{"formula": "Cu₂SrO₂", "sg": "I4₁/amd", "xc": "ML-r2SCANh", "optical permittivity ε_opt": 4.9}
{"formula": "Al₂SeO₆", "sg": "Pnnm", "xc": "ML-r²SCAN", "high-frequency dielectric constant ε_∞ (r2SCAN)": 3.4}